Surrogate-model predictions

formula  theory  remark  interface separation energy [J/m2]
rhombohedral RbTmS2(10-14) covered by tetragonal titanium aluminide (101)  ML-predicted r2SCAN+rVV10  this method failed a lab check: work of separation  1.24
P63/mmc C(0001) on P42/ncm AuI(001)  ML-predicted r2SCAN+rVV10  this method failed a lab check: work of separation  0.27